A fitted model's guesses for materials that may not exist

* TcNiAg (space group P4/nmm): ML-r²SCAN v_l 5.1 km/s
* magnesium zirconium trioxide (space group R-3): ML-r²SCAN v_l 7.5 km/s
* Bi12ZrRh3 (space group P4/mmm): ML-r²SCAN v_l 3.0 km/s
* Hf4C2BiTe (space group P-6m2): ML-r²SCAN v_l 4.5 km/s
* Y3MgC4 (space group Immm): ML-r²SCAN v_l 7.0 km/s
* MgCuMnO4 (space group Imma): ML-r2SCAN+U v_l 7.2 km/s
* Co6SnBi (space group P4/mmm): ML-r²SCAN v_l 4.4 km/s
* strontium dioxide (space group C2/c): ML-r²SCAN v_l 5.4 km/s
* Ce2Zn3Ge6 (space group Cmcm): ML-r²SCAN v_l 4.6 km/s
* Ti3IrGa3 (space group C2/m): ML-r²SCAN v_l 5.2 km/s
* KSnF3 (space group Pnma): ML-r²SCAN v_l 2.9 km/s
* TlCuNi3S4 (space group P2/m): ML-r²SCAN v_l 3.5 km/s